Learned estimates of DFT results for possibly hypothetical materials.

With ML-DFT (r2SCAN), we obtain for LaIr2 on a CdZnTe2(001) substrate an interfacial energy σ of 0.07 J/m².

With ML-DFT (r2SCAN), we obtain for Ti3Au on InAlAs2(001) an interfacial energy σ of 0.12 J/m².

Calculations on HfPd3 on a β-Ga2O3(001) substrate with ML-DFT (r2SCAN) yield an interfacial energy σ of 0.74 J/m².

With ML-DFT (r2SCAN), we obtain for EuSi2 on an AlGaN2(000-1) substrate an interfacial energy σ of 0.76 J/m².